Properties predicted by machine learning for real and hypothetical materials

compound; functional; remark; work of separation per unit area [J/m^2]
GeS (100) (Pnma) deposited on BaBiO3 (10-1) (C2/m); ML-r2SCAN+rVV10; this method failed a lab check; 0.82
La2SiO5 (010) (P21/c) deposited on TiN (100) (Fm-3m); ML-r2SCAN+rVV10; this method failed a lab check; 0.97
VN (100) (Fm-3m) deposited on CuBSe2 (103) (I-42d); ML-r2SCAN+rVV10; this method failed a lab check; 0.79
P63/mmc Mg(0001) on Pnma YAlO3(110); ML-r2SCAN+rVV10; this method failed a lab check; 1.04
I4/m Ba2CaWO6(112) on I41/amd ZrSiO4(100); ML-r2SCAN+rVV10; this method failed a lab check; 1.85
BaS3 (001) (P-421m) deposited on NaI (100) (Fm-3m), coincidence cell 2; ML-r2SCAN+rVV10; this method failed a lab check; 0.22
NbAu2 (10-10) (P6/mmm) deposited on Si (100) (Fd-3m), coincidence cell 3; ML-r2SCAN+rVV10; this method failed a lab check; 3.62
VRh3 (100) (Pm-3m) deposited on Mo (110) (Im-3m); ML-r2SCAN+rVV10; this method failed a lab check; 5.64
Im-3m Na(100) on F-43m ZnS(110); ML-r2SCAN+rVV10; this method failed a lab check; 0.73
R-3m KPrO2(10-14) on P42/mnm Ti2N(110), fit 3; ML-r2SCAN+rVV10; this method failed a lab check; 2.01
Li2CeP2 (0001) (P-3m1) deposited on PbTiO3 (210) (P4mm); ML-r2SCAN+rVV10; this method failed a lab check; 1.34
I41/a CaWO4(001) on Fm-3m KF(100); ML-r2SCAN+rVV10; this method failed a lab check; 0.46
Mo (111) (Im-3m) deposited on CdP2 (100) (Pna21), coincidence cell 2; ML-r2SCAN+rVV10; this method failed a lab check; 2.69
Pm-3m Sr3BiN(110) on I4/mmm TiAl3(001); ML-r2SCAN+rVV10; this method failed a lab check; 1.12
PtCoO2 (01-12) (R-3m) deposited on B13C2 (01-12) (R-3m); ML-r2SCAN+rVV10; this method failed a lab check; 3.19
NiSi (001) (Pnma) deposited on Cu (111) (Fm-3m); ML-r2SCAN+rVV10; this method failed a lab check; 3.10
R-3m NaTmS2(10-14) on Ia-3 In2O3(100), fit 2; ML-r2SCAN+rVV10; this method failed a lab check; 1.44
Ta2Si (211) (I4/mcm) deposited on PrAlO3 (01-12) (R-3c); ML-r2SCAN+rVV10; this method failed a lab check; 2.01
PdCoO2 (0001) (R-3m) deposited on InGaSb2 (001) (P-4m2) [zincblende (100)]; ML-r2SCAN+rVV10; this method failed a lab check; 3.22
MgCl2 (0001) (P-3m1) deposited on Bi2MoO6 (100) (Pca21); ML-r2SCAN+rVV10; this method failed a lab check; 0.23
P-4m2 AlInP2(001) [zincblende (100)] on R3m ZrCl2(0001); ML-r2SCAN+rVV10; this method failed a lab check; 0.29
Ta2GaC (0001) (P63/mmc) deposited on LuPd (110) (Pm-3m); ML-r2SCAN+rVV10; this method failed a lab check; 3.45
Ta3B2 (111) (P4/mbm) deposited on TiSe (10-10) (P63/mmc); ML-r2SCAN+rVV10; this method failed a lab check; 2.60
Au (111) (Fm-3m) deposited on PbTi3O7 (001) (P21/m); ML-r2SCAN+rVV10; this method failed a lab check; 0.74
Os (0001) (P63/mmc) deposited on Si3Ge (210) (P-4m2) [diamond structure (310)]; ML-r2SCAN+rVV10; this method failed a lab check; 3.84
Mg2Ge (110) (Fm-3m) deposited on Si (100) (Fd-3m); ML-r2SCAN+rVV10; this method failed a lab check; 1.70
KF (100) (Fm-3m) deposited on MgAu (100) (Pm-3m); ML-r2SCAN+rVV10; this method failed a lab check; 0.62
Ag3PS4 (010) (Pmn21) deposited on CuAlTe2 (110) (I-42d); ML-r2SCAN+rVV10; this method failed a lab check; 0.44
W5Si3 (101) (I4/mcm) deposited on NiF2 (101) (P42/mnm); ML-r2SCAN+rVV10; this method failed a lab check; 1.53
AlAsO4 (0001) (P3121) deposited on Si (111) (Fd-3m); ML-r2SCAN+rVV10; this method failed a lab check; 1.87
P63/mmc Cd(0001) on Cmcm ZrGe2(001), fit 3; ML-r2SCAN+rVV10; this method failed a lab check; 1.21
SrS (100) (Fm-3m) deposited on Ba2PCl (10-14) (R-3m); ML-r2SCAN+rVV10; this method failed a lab check; 0.67